Machine-learning estimates, not calculations

According to ML-predicted r²SCAN+rVV10, platinum monogermanide (011) on top of tetragonal molybdenum dioxide (101) has a work of separation of 1.46 J/m².
At the ML-predicted r²SCAN+rVV10 level, Nb5Se4(110) on top of lithium(100) shows a work of separation of 1.29 J/m².